Machine-learning estimates for known or invented materials.

ML-DFT (r2SCAN) run on Tl3VO4 (I-42m), V and Tl on each other's sites, charge: 0 finished: energy to exchange two nearby atoms = 3.87 eV
ML-RPBE run on scandium nitride (Sc2N) (Pbcn), (3 1 0) surface finished: adsorption energy of H by RPBE = -1.10 eV
ML-hybrid DFT (HSE06) run on palladium molybdenum selenide (PdMoSe4) (Cmm2), antisite Se on the Pd sublattice (Se_Pd) (remark: further charges may be stable) finished: transition level above valence band (0/-1) = 1.01 eV
ML-r²SCAN+rVV10 with HSE06 band edges run on InAgTeS (Cc), Ca incorporated on the In sublattice (Ca_In) (remark: further charges may be stable) finished: transition level above valence band (0/-1) = 0.04 eV
ML-r²SCAN with HSE06 band edges run on K3H(CO3) (R-3c), C self-interstitial (C_i) (remark: further charges may be stable) finished: transition level above valence band (+1/0) = 2.74 eV
ML-DFT (r2SCAN) run on MnIr4Sn6 intermetallic (I-42m), (2 2 -1) surface finished: surface energy = 1.23 J/m2
ML-r²SCAN+rVV10 run on LiIn5 intermetallic (P6/mmm), (20-21) surface finished: surface energy = 0.49 J/m2
ML-r²SCAN+U run on RbLi2Cu3P4O14Br (C2/c) finished: mean electron effective mass = 14.8 m_e
ML-DFT (r2SCAN) run on neodymium hafnium oxide (Nd4HfO8) (Pnma) finished: mean electron effective mass = 0.81 m_e
ML-r²SCAN+rVV10 with HSE06 band edges run on monoclinic yttrium orthosilicate (10-1) grown on rhombohedral RbErO2(0001) (remark: 4f levels left out) finished: valence offset (film less substrate) = -4.29 eV
ML-DFT (r2SCAN) run on Y8Ni2AgIr7 intermetallic (P1) finished: shear modulus = 42.3 GPa
ML-r²SCAN+U and HSE06 run on CuBa2SeO6 (P-1) finished: electronic permittivity = 3.97
ML-r²SCAN+rVV10 run on ScSb2S4 (R-3m), neutral Sc vacancy, Sc-rich finished: formation energy = 4.42 eV
ML-r²SCAN with HSE06 band edges run on V4As3–germanium(111) interface (remark: this method failed a lab check) finished: electron barrier = 0.65 eV
ML-DFT (r2SCAN) run on beryllium nickel carbide (Be8NiC3) (Pm-3m) finished: phonon-limited resistivity at 300 K = 13.9 μΩ cm
ML-DFT (r2SCAN) run on Pt (Fm-3m), isolated P solute atom finished: heat of solution from its element = 0.37 eV
ML-DFT (r2SCAN) run on ScIr on CdZnTe2(110) finished: interface energy = 0.51 J/m²
ML-DFT (r2SCAN) run on NaSrAu2In2 intermetallic (Pmn2_1) finished: formation energy = -0.56 eV/atom
ML-r²SCAN+rVV10 run on C7H9CuIN (C2/c), (0 1 0) surface finished: ionization energy = 4.38 eV
ML-PBEsol + SOC run on hafnium vanadium tin nitride (Hf3V4Sn16N) (R3) finished: phonon-limited resistivity at 300 K = 120 μΩ cm
ML-DFT (r2SCAN) run on BaSr4MgSn3 intermetallic (R-3) (remark: without LO-TO splitting) finished: highest zone-center phonon frequency = 202 cm-1
ML-DFT (r2SCAN) run on RbPaTiO5 (C2/c) finished: formation energy = -3.32 eV/atom
ML-hybrid DFT (HSE06) run on Ag2MgSiSe3Te (Cm), Co on Mg's site (remark: further charges may be stable) finished: transition level above valence band (0/-1) = 1.19 eV
ML-DFT (r2SCAN) run on CoNi2Ir (Amm2) finished: plasma frequency = 4.98 eV
ML-DFT (r2SCAN) run on Zr4Fe4Si7 (I4/mmm) (remark: without LO-TO splitting) finished: highest zone-center phonon frequency = 453 cm-1
ML-HSE06 + SOC run on ZnSSe (87.5% Se)/SiGe (96.875% Ge) heterojunction grown on GaAs(001) (remark: this method failed a lab check) finished: hole barrier from the first layer into the second = -1.53 eV
ML-r²SCAN+U run on Zn2TaMoO6 (P21/m) finished: mean electron effective mass = 1.02 m_e
ML-DFT (r2SCAN) run on V10Ge6N (P-31m), (10-11) surface finished: surface energy = 1.91 J/m2
ML-DFT (r2SCAN) run on Mg3Ga9Ir3Pd intermetallic (Cmm2), Ga–Ir exchange defect, charge: 0 finished: energy to exchange two nearby atoms = 1.16 eV
ML-r²SCAN on a learned potential's paths run on Ti4C (Cmce), C migration by the interstitial mechanism, path: the easiest finished: migration barrier = 1.42 eV
ML-DFT (r2SCAN) run on barium gallium titanium oxide (Ba3Ga2TiO8) (I-42d) finished: mean electron effective mass = 0.93 m_e
ML-DFT (r2SCAN) run on Ga6Ag6As5O18F9 (P-1), at 300 K finished: isotopically pure lattice thermal conductivity = 1.10 W/(m K)